Surrogate-model predictions

Formula; Functional; Remark; Work of separation [J/m²]
Pm-3m MgAg(110) on P63/m PrBr3(11-20); ML-r²SCAN+rVV10; this method failed a lab check: work of separation; 0.36
Fm-3m TiN(100) on Fm-3m Ir(111); ML-r²SCAN+rVV10; -; 2.87
cubic MgAu(100)/tetragonal YSi2(101) interface; ML-r²SCAN+rVV10; -; 2.2
B2 TbZn(111)/trigonal BaMg2Sb2(0001) interface; ML-r²SCAN+rVV10; this method failed a lab check: work of separation; 1.71